Estimated by a model fitted to DFT

{"compound": "rhombohedral PtCoO2(0001)/cubic SmRh(111)", "method": "ML-predicted r²SCAN+rVV10", "work of separation [J/m2]": 5.05}
{"compound": "orthorhombic SrSi6N8(100)/orthorhombic Ca2Si(100)", "method": "ML-predicted r²SCAN+rVV10", "work of separation [J/m2]": 2.07}
{"compound": "tetragonal TaO2(110)/tetragonal Zr5Te4(100)", "method": "ML-predicted r²SCAN+rVV10", "work of separation [J/m2]": 0.58}
{"compound": "cubic LaPb3(100)/cubic Ge(100)", "method": "ML-predicted r²SCAN+rVV10", "remark": "this method failed a lab check: work of separation", "work of separation [J/m2]": 1.5}
{"compound": "tetragonal W5Si3(100)/tetragonal Nb5Se4(100)", "method": "ML-predicted r²SCAN+rVV10", "work of separation [J/m2]": 1.89}
{"compound": "Rh(111) on Nb2C(01−12) (anti-CdI2 structure)", "method": "ML-predicted r²SCAN+rVV10", "remark": "this method has passed no lab check, and failed one on pairs that react", "work of separation [J/m2]": 4.47}
{"compound": "R-3m CdCN2(01-12) on I-42m Ag2ZnSnS4(001)", "method": "ML-predicted r²SCAN+rVV10", "work of separation [J/m2]": 0.52}
{"compound": "Pm-3m SmRh(111) on Pm-3m LaPd3(100)", "method": "ML-predicted r²SCAN+rVV10", "work of separation [J/m2]": 3.32}
{"compound": "cubic LaH2(111)/cubic Pd3Sn(100)", "method": "ML-predicted r²SCAN+rVV10", "work of separation [J/m2]": 2.9}
{"compound": "tetragonal In(110)/tetragonal PrOCl(001)", "method": "ML-predicted r²SCAN+rVV10", "remark": "this method failed a lab check: work of separation", "work of separation [J/m2]": 0.24}
{"compound": "cubic YMg(111)/cubic HfW2(111)", "method": "ML-predicted r²SCAN+rVV10", "work of separation [J/m2]": 4.29}
{"compound": "Be(0001) on CaO(110) (rock salt structure)", "method": "ML-predicted r²SCAN+rVV10", "remark": "this method failed a lab check: a work of adhesion's change between two substrates", "work of separation [J/m2]": 1.83}
{"compound": "hexagonal Ru7B3(11-20)/cubic Ir(110)", "method": "ML-predicted r²SCAN+rVV10", "work of separation [J/m2]": 5.51}
{"compound": "cubic ErAs(100)/rhombohedral CsICl2(12-32)", "method": "ML-predicted r²SCAN+rVV10", "remark": "this method failed a lab check: work of separation", "work of separation [J/m2]": 0.63}
{"compound": "TaN(10-11) [P-62m]/cubic ZnS(100)", "method": "ML-predicted r²SCAN+rVV10", "remark": "this method failed a lab check: work of separation", "work of separation [J/m2]": 1.27}
{"compound": "TiSi2(111) [Fddd]/hexagonal AlTi4N3(0001)", "method": "ML-predicted r²SCAN+rVV10", "work of separation [J/m2]": 3.95}